Surrogate-model predictions

Within estimated HSE, a defect pair of a Sc atom occupying an Al lattice site and vanadium in an interstitial position in 2H-AlN is found to have a binding energy (positive if they attract) (Sc_Al(0) + vanadium_i(+2) → Sc_Al–vanadium_i(+2)) of 0.29 eV.
Within ML-predicted HSE, a Ba–Nb defect pair (Ba_{W}–Nb_{W}) in 2H-WS2 is found to have a binding energy (positive if they attract) (Ba_W(0) + Nb_W(-1) → Ba_W–Nb_W(-1)) of 0.32 eV.
A Sc–H defect pair (Sc_{Mo}–H_{i}) in 2H-MoS2 was studied in ML-HSE (remark: shallow levels aren't counted), where its transition level above valence band (0/-1) equals 0.17 eV.
Te on O's site next to a vacancy of In in bixbyite In2O3 in Ia-3 was studied in surrogate HSE, where its binding energy (positive if they attract) (Te_O(0) + v_In(-1) → Te_O–v_In(-1)) equals 3.8 eV.